* TaFe6P4 [P-6m2, no. 187]: ML-r2SCAN bulk resistivity at room temperature 123 uOhm cm
* HfZr2Al4Ga2Pd3 [Cmmm, no. 65]: ML-PBEsol with spin–orbit coupling bulk resistivity at room temperature 27 uOhm cm
* Ti2TaC3 [Immm, no. 71]: ML-r2SCAN bulk resistivity at room temperature 14 uOhm cm
* LiYCu2P2 [P-3m1, no. 164]: ML-r2SCAN bulk resistivity at room temperature 37 uOhm cm
* Hf4AgHg [P4/mmm, no. 123]: ML-r2SCAN bulk resistivity at room temperature 31 uOhm cm
* TaVPdAu [P4mm]: ML-r2SCAN bulk resistivity at room temperature 33 uOhm cm
* ErAlB4 [Cmmm]: ML-PBEsol bulk resistivity at room temperature 10 uOhm cm
* V4Cr2Ga [R-3m, no. 166]: ML-r2SCAN bulk resistivity at room temperature 59 uOhm cm